Compound	Symmetry	Theory	Result
Eu3Cu2Ca2	Cmcm	ML-r2SCAN meta-GGA	resistivity times mean free path along best axis 26.8 ×10⁻¹⁶ Ω m²
CeLiH5	C2/c	ML-HSE06 hybrid DFT	estimated least direct gap with spin-orbit coupling 1.83 eV